Rough figures, taken from calculations and perturbed at random.

Within the approximate HSE06 hybrid DFT approximation, the energy relative to the main interface site (in place of Ge, in the second atomic layer of Ge) for Sn substituting for Ge or Si at the interface of Ge grown on Si0.25Ge0.75(001) (at a coverage of 1.59 × 10¹⁴ atoms cm⁻²) (remark: the alloy is an ordered stand-in) takes the value 0.05 eV.
Here the energy relative to the main interface site (in place of Ga, in the third atomic layer of GaN) for Sc in place of Al or Ga at the interface of AlN on GaN(0001) (2.85×10¹⁴ per cm²) is given by approximate HSE06 hybrid DFT as about 0.08 eV.
The energy relative to the main interface site (in place of Ga, in the fifth atomic layer of GaN) obtained with approximate r2SCAN meta-GGA for Al- or Ga-site B at the Al0.25Ga0.75N-on-GaN(0001) interface (at a coverage of 2.85 × 10¹⁴ atoms cm⁻²) is about 0.1 eV.
The energy relative to the main interface site (in place of In, in the interior of In0.5Ga0.5As) that approximate r2SCAN meta-GGA assigns to an interfacial Fe impurity occupying the Al, Ga or In site in the In0.5Al0.5As-on-In0.5Ga0.5As(001) heterostructure (at a coverage of 1.44 × 10¹⁴ atoms cm⁻²) is about 0.0 eV.
The energy relative to the main interface site (in place of Al, in the interior of Al0.25Ga0.75N) for Al- or Ga-site Si at the Al0.25Ga0.75N-on-GaN(0001) interface (at a coverage of 2.85 × 10¹⁴ atoms cm⁻²), according to approximate HSE06 hybrid DFT, is 0.01 eV.
The approximate HSE06 hybrid DFT number for the energy relative to the main interface site (in place of Ga, in the second atomic layer of GaAs) of Sc in place of Al or Ga at the interface of Al0.5Ga0.5As on GaAs(001) (1.56×10¹⁴ per cm²) is 0.09 eV.
